Learned estimates of DFT results for possibly hypothetical materials (not first-principles results)

- LaInPtGe in R3m: ML-DFT (r2SCAN) bulk modulus 87 GPa
- CuP8Pd3 in Pm: ML-r2SCAN, quasi-harmonic to first order r²SCAN orientation-averaged coefficient of linear thermal expansion at 300 K 9 ppm/K
- stack of two VTe2 monolayers: ML-r2SCAN+rVV10 (remark: this method failed a lab check) reversible work of separation per unit interface area 0.36 J m⁻²
- Be4MoO7 in F-43m: ML-DFT (r2SCAN) bulk modulus 206 GPa
- Sc2Cd3Si2Sn in Pmmm: ML-DFT (r2SCAN) shear modulus 34 GPa
- Ca4Zn3Ag6Ru5O24 in P2_1/m: ML-hybrid DFT (HSE06) E_f -1.2 eV per atom
- trigonal La2O3(0001) deposited on cubic LaRh2(111): ML-r2SCAN+rVV10 (remark: this method failed a lab check) work of separation (WoS) 1.6 J m⁻²
- BaCaSc2Se2S4 in Pmmn, Ca-site Zn: ML-hybrid DFT (HSE06) (remark: further charges may be stable) E(+/0) - E_VBM 0.0 eV
- Cs5Au4I in P4/mmm, (102)-oriented surface: ML-DFT (r2SCAN) valence band maximum below the vacuum level 3.7 eV
- NbRhV2 in P4/mmm: ML-DFT (r2SCAN) bulk modulus 205 GPa
- Au2PdGa in Fmmm, (011) surface: ML-DFT (r2SCAN) work function φ 4.8 eV
- MnTe (manganese monotelluride) in Fm-3m, (111)-oriented surface: ML-DFT (r2SCAN) surface energy 0.5 J m⁻²
- LaZnSi in P63/mmc: ML-DFT (r2SCAN) free-carrier plasma frequency 2.7 eV
- BaSr3OTe3 in P4/nmm, (104)-oriented surface: ML-DFT (r2SCAN) surface energy 0.4 J m⁻²
- La in Ni at 550 K: ML-DFT (r2SCAN) grain-boundary segregation free energy ΔG_seg -2.2 eV
- CuMn2InS4 in I-4, (101) surface: ML-DFT (r2SCAN) surface energy 0.6 J m⁻²
- Mo(110) bonded to TaN-ended TaN(0001) (ε-TaN structure): ML-r2SCAN+rVV10 (remark: this method failed a lab check) interfacial cleavage energy 4.0 J m⁻²
- GaGeO2 in Pna2_1: ML-r2SCAN+rVV10 E_f -1.5 eV per atom
- KZnBi6 in R-3: ML-DFT (r2SCAN) E_f 0.0 eV per atom
- Cd(0001) bonded to Pt-ended PtCoO2(0001) (delafossite structure): ML-r2SCAN+rVV10 (remark: this method failed a lab check) interfacial cleavage energy 3.6 J m⁻²
- CaB4O7 (calcium tetraborate) in Pmn2_1, B on the Ca site: ML-r2SCAN with HSE06 band edges (remark: further charges may be stable) E(+/0) - E_VBM 4.3 eV
- P63mc MgTe(10-10) on F-43m BAs(110): ML-r2SCAN+rVV10 with HSE06 band edges valence band offset (MgTe relative to BAs) -1.0 eV
- In0.3125Al0.6875As0.6875Sb0.3125/AlAs0.3125Sb0.6875 on InP(110): ML-HSE06+SOC (remark: this method failed a lab check) conduction band offset (AlAs0.3125Sb0.6875 relative to In0.3125Al0.6875As0.6875Sb0.3125) -0.1 eV
- β-Al0.25Ga1.75O3/β-Al0.75In0.5Ga0.75O3 on a (001) β-Al0.5Ga1.5O3 substrate: an ML model of a dielectric-dependent hybrid+SOC (remark: this method failed a lab check) conduction band offset (β-Al0.75In0.5Ga0.75O3 relative to β-Al0.25Ga1.75O3) -0.2 eV
- cubic ErAuSn(110) deposited on tetragonal Si3Ge(110) [diamond structure (100)]: ML-r2SCAN+rVV10 (remark: this method failed a lab check) work of separation (WoS) 2.1 J m⁻²
- B16Se21S3 in P-1, S and Se on each other's sites, charge: 0: ML-r2SCAN+rVV10 antisite pair formation energy (nearby sites) 0.0 eV
- Os3Lu on amorphous ZrO2: ML-DFT (r2SCAN) (remark: a learned potential made the glass; this method failed a lab check) effective workfunction Φ_eff 3.9 eV
- Na2MgMnO4 in P2/m: ML-r2SCAN+U effective hole mass 2.9 mₑ
- amorphous Si–Te (64 at.% Si and 36 at.% Te): ML-r2SCAN+D3 (remark: a learned potential made the glass) energy of formation per atom 0.0 eV per atom
- Sc3Sr2Al4 in C2/m: ML-DFT (r2SCAN) shear modulus 32 GPa
- PdH on AlAs(001): ML-DFT (r2SCAN) interface energy E_int -0.3 J m⁻²
- Co3CN2 in P-3m1, (10-12) surface: ML-RPBE O adsorption energy (RPBE) 0.4 eV